Estimates, from a fitted model

# ML-estimated Debye temperature Θ_D [kelvin]; ML-estimated room-temperature thermal conductivity [W/(m K)]; ML-estimated thermal expansion coefficient [ppm/°C]; ML-estimated melting point [K]; ML-estimated formation enthalpy [eV/atom]
NiSb3 | 240, 21.3, 12, 947, -0.17
Hf0.56Ta0.44 | 160, 13.7, 5.9, 2161, -0.04
CePt2Ga2 | 190, 15.1, 12, 1505, -0.95
Nd6CdRu6O22 | 440, 2.55, 7.9, 1850, -2.37
K2Pd3S4 | 180, 2.24, 27, 1072, -0.78
Al5GdOs | 390, 15.4, 11, 1829, -0.50
KCaAs | 250, 2.29, 22, 1387, -0.99
SiInCu4 | 320, 53, 17, 1043, -0.07
Zn3W4O12 | 420, 3.90, 7.1, 1542, -2.00
CeGa2O3 | 350, 3.22, 11, 1726, -2.58
BaH2Bi2 | 160, 10.4, 21, 717, -0.43
Sr2Rh3 | 220, 19.7, 13, 1375, -0.25
Hf3OsC | 320, 20.9, 6.3, 2663, -0.77
Bi1.81Pb0.19Pd | 160, 14.1, 16, 792, -0.23
LiAl4CoSi2 | 540, 28.2, 13, 1128, -0.30
CuTe3.7Ir2S0.3 | 160, 2.88, 10, 1243, -0.28
Sc5Ag2Se2 | 280, 4.93, 14, 1624, -0.94
Hf4Pd2Cl | 180, 2.50, 10, 1727, -0.84
K2Te2O7 | 370, 2.81, 16, 1189, -1.48
Zr4CoSi3 | 470, 14.6, 9, 2355, -0.93
Sr2CuTe0.68W0.32O6 | 400, 2.29, 11, 1766, -2.27
HoAgSi2 | 370, 21.2, 13, 1463, -0.50
Ce2Fe2O5 | 370, 3.05, 12, 1994, -2.79
SrCu3Ir4O12 (Im-3) | 390, 4.44, 8, 1510, -1.10
SrAl2Rh2 | 300, 32.5, 11, 1513, -0.74
Cu0.95Mn0.9Ni0.1P | 370, 2.70, 16, 1276, -0.36
SrYb3O | 200, 1.16, 20, 1378, -1.37
Zn0.95Cd0.05Ag1.25Sb | 180, 14.1, 20, 831, -0.06
Ce3Rh | 130, 1.26, 12, 881, -0.47
Fe2Bi | 220, 6.8, 17, 1146, 0.19
BaCeZn2Sn2 | 230, 1.56, 16, 1330, -0.63
Nb0.91W0.09Te2 | 190, 2.45, 12, 1565, -0.47